Within an ML model of the study of a defect (r²SCAN, against HSE06's band edges), a substitutional Ba impurity at the Cs site in CuRbCsF4 (Cmcm) (remark: further charges may be stable) is found to have a ΔH_f of the defect at E_F = E_VBM + E_g/2 in its most favorable growth limit of 0.03 eV.
Within ML-r²SCAN+rVV10 with HSE06 band edges, a substitutional Nb impurity at the Mo site in MoSeS (P-6m2) (in the growth that favours it most) (remark: further charges may be stable) is found to have a ΔH_f (E_F = E_VBM + E_g/2) of -0.24 eV.
A Te interstitial in AcKTeSe (R3m) (in the growth that favours it most) was studied in ML-r²SCAN+rVV10 with HSE06 band edges (remark: further charges may be stable), where its ΔH_f (E_F = E_VBM + E_g/2) equals 1.75 eV.
Within ML-r²SCAN+rVV10 with HSE06 band edges, a Si antisite on the S site in Si2S3 (R-3) (in the growth that favours it most) (remark: further charges may be stable) is found to have a ΔH_f (E_F = E_VBM + E_g/2) of 2.44 eV.
A Sm antisite on the Se site in MgSm2Se4 (Fd-3m) (in the growth that favours it most) was studied in ML-r²SCAN with HSE06 band edges (remark: further charges may be stable), where its ΔH_f (E_F = E_VBM + E_g/2) equals 1.04 eV.
Within ML-r²SCAN with HSE06 band edges, an Al interstitial in RuAlLi4O6 (C2) (in the growth that favours it most) (remark: further charges may be stable) is found to have a ΔH_f (E_F = E_VBM + E_g/2) of 2.25 eV.
A H interstitial defect in NpBaCsO4 (I4mm) (in the growth that favours it most) was studied in ML-r²SCAN with HSE06 band edges (remark: further charges may be stable), where its ΔH_f (E_F = E_VBM + E_g/2) equals 0.55 eV.
The Sn vacancy in SnSe (R3m) (in the growth that favours it most) was studied in ML-r²SCAN+rVV10 with HSE06 band edges (remark: further charges may be stable), where its ΔH_f (E_F = E_VBM + E_g/2) equals -0.40 eV.
A substitutional Bi impurity at the S site in MgAg2GeS4 (Pc) was studied in an ML model of the study of a defect (r²SCAN+rVV10, against HSE06's band edges) (remark: further charges may be stable), where its ΔH_f of the defect at E_F = E_VBM + E_g/2 in its most favorable growth limit equals 2.63 eV.
A substitutional Ba impurity at the K site in KRbS (Pnma) (in the growth that favours it most) was studied in ML-r²SCAN+rVV10 with HSE06 band edges (remark: further charges may be stable), where its ΔH_f (E_F = E_VBM + E_g/2) equals -0.32 eV.
Within ML-r²SCAN with HSE06 band edges, an O interstitial in PaInO3 (Pm-3m) (in the growth that favours it most) (remark: further charges may be stable) is found to have a ΔH_f (E_F = E_VBM + E_g/2) of 0.45 eV.
The Te vacancy in CdHg2Te3 (Pnna) (in the growth that favours it most) was studied in ML-r²SCAN+rVV10 with HSE06 band edges (remark: further charges may be stable), where its ΔH_f (E_F = E_VBM + E_g/2) equals 1.11 eV.
Within ML-r²SCAN with HSE06 band edges, F on O's site in Ba2CaWO6 (I4/m) (in the growth that favours it most) (remark: further charges may be stable) is found to have a ΔH_f (E_F = E_VBM + E_g/2) of -0.77 eV.
N on S's site in Na2BeSiS4 (I-4) (in the growth that favours it most) was studied in ML-r²SCAN with HSE06 band edges (remark: further charges may be stable), where its ΔH_f (E_F = E_VBM + E_g/2) equals 1.73 eV.
A substitutional As impurity at the Se site in Mg2P2Se6 (R-3) (in the growth that favours it most) was studied in ML-r²SCAN+rVV10 with HSE06 band edges (remark: further charges may be stable), where its ΔH_f (E_F = E_VBM + E_g/2) equals 1.23 eV.
A substitutional F impurity at the O site in Mg2SiO4 (Pnma) was studied in an ML model of the study of a defect (r²SCAN, against HSE06's band edges) (remark: further charges may be stable), where its ΔH_f of the defect at E_F = E_VBM + E_g/2 in its most favorable growth limit equals 0.51 eV.
Within ML-r²SCAN with HSE06 band edges, Hf vacancy in HfV4O12 (Pbcn) (in the growth that favours it most) (remark: further charges may be stable) is found to have a ΔH_f (E_F = E_VBM + E_g/2) of 6.07 eV.
A substitutional Li impurity at the Ca site in CaGaO4B (Ccc2) (in the growth that favours it most) was studied in ML-r²SCAN with HSE06 band edges (remark: further charges may be stable), where its ΔH_f (E_F = E_VBM + E_g/2) equals 1.43 eV.
Within ML-r²SCAN with HSE06 band edges, a substitutional Cr impurity at the Ca site in Ca3BTeH6N5 (Pmn21) (in the growth that favours it most) (remark: further charges may be stable) is found to have a ΔH_f (E_F = E_VBM + E_g/2) of 2.34 eV.
Si on Ga's site in Ga5P3Se3 (Pmm2) (in the growth that favours it most) was studied in ML-r²SCAN with HSE06 band edges (remark: further charges may be stable), where its ΔH_f (E_F = E_VBM + E_g/2) equals 0.71 eV.
C on O's site in GaAl3O6 (P-1) (in the growth that favours it most) was studied in ML-r²SCAN with HSE06 band edges (remark: further charges may be stable), where its ΔH_f (E_F = E_VBM + E_g/2) equals 5.02 eV.
Within ML-r²SCAN with HSE06 band edges, a substitutional K impurity at the Ba site in ZnCaBaS3 (Cmcm) (in the growth that favours it most) (remark: further charges may be stable) is found to have a ΔH_f (E_F = E_VBM + E_g/2) of -0.45 eV.
Within ML-r²SCAN with HSE06 band edges, Te on Bi's site in Ti2Ni2AlBi (I-42d) (in the growth that favours it most) (remark: further charges may be stable) is found to have a ΔH_f (E_F = E_VBM + E_g/2) of -0.02 eV.
Within an ML model of the study of a defect (r²SCAN, against HSE06's band edges), N on O's site in TaSbO4 (Pnna) (remark: further charges may be stable) is found to have a ΔH_f of the defect at E_F = E_VBM + E_g/2 in its most favorable growth limit of 2.09 eV.
A substitutional Mg impurity at the La site in CuLaSe2 (P21/c) (in the growth that favours it most) was studied in ML-r²SCAN with HSE06 band edges (remark: further charges may be stable), where its ΔH_f (E_F = E_VBM + E_g/2) equals 0.73 eV.
Within ML-r²SCAN with HSE06 band edges, the Zn vacancy in Be2Zn3S5 (Cm) (in the growth that favours it most) (remark: further charges may be stable) is found to have a ΔH_f (E_F = E_VBM + E_g/2) of 0.31 eV.
Within an ML model of the study of a defect (r²SCAN, against HSE06's band edges), a H interstitial defect in CdCu2GeSeS3 (Cm) (remark: further charges may be stable) is found to have a ΔH_f of the defect at E_F = E_VBM + E_g/2 in its most favorable growth limit of 1.57 eV.
Within ML-r²SCAN with HSE06 band edges, a substitutional La impurity at the Ba site in Ba4Sb6O19 (I23) (in the growth that favours it most) (remark: further charges may be stable) is found to have a ΔH_f (E_F = E_VBM + E_g/2) of -0.37 eV.
Within ML-r²SCAN with HSE06 band edges, the Co vacancy in AlCoO2 (P63/mmc) (in the growth that favours it most) (remark: further charges may be stable) is found to have a ΔH_f (E_F = E_VBM + E_g/2) of 0.03 eV.
Within an ML model of the study of a defect (r²SCAN, against HSE06's band edges, with one trapped carrier's self-interaction removed), Al on Hf's site in HfO2 (P21/c) (remark: further charges may be stable) is found to have a ΔH_f of the defect at E_F = E_VBM + E_g/2 in its most favorable growth limit of 1.12 eV.
Within ML-r²SCAN with HSE06 band edges, the P vacancy in Be2CsP3O10 (C2/c) (in the growth that favours it most) (remark: further charges may be stable) is found to have a ΔH_f (E_F = E_VBM + E_g/2) of 5.64 eV.
Within ML-r²SCAN with HSE06 band edges, In on Cd's site in Cd4PtO6 (R-3c) (in the growth that favours it most) (remark: further charges may be stable) is found to have a ΔH_f (E_F = E_VBM + E_g/2) of -0.34 eV.